Estimates for ideal, clean interfaces

1. B2 HoHg (100)/β-Ta2N (10-10): estimated r²SCAN+rVV10 interface separation energy 3.89 J m-2
2. face-centered cubic Au (111)/trigonal Ni2In3 (01-11): estimated r²SCAN+rVV10 interface separation energy 2.14 J m-2